Q: What does ML-r2SCAN+rVV10 give for I41md TaAs(101) on Pmn21 Ag3PS4(010) (remark: this method failed a lab check)?
A: The ideal work of separation is 1.48 J/m2.

Q: What does ML-DFT (r2SCAN) give for 4H-SiC(0001) covered by Mg$_2$Er?
A: The interfacial energy is 0.94 J/m2.